Sn on In's site in InSb (space group P63mc) was studied in an ML model of the study of a defect (r²SCAN+rVV10, against HSE06's band edges) (remark: further charges may be stable), where its defect formation energy (DFE) with E_F at the center of the band gap, under defect-favoring growth conditions equals 0.15 eV.
Ag2B2Bi (space group P4/mbm) was studied in ML-r²SCAN, where its plasma frequency equals 5.50 eV.
Within ML-r²SCAN+rVV10 with HSE06 band edges, a film of Ir(001) on CaMoO4(001) is found to have an n-SBH of 1.10 eV.
Within ML-r²SCAN and HSE06, YAlIrO6 (space group P-31c, No. 163) is found to have a high-frequency relative permittivity of 5.59.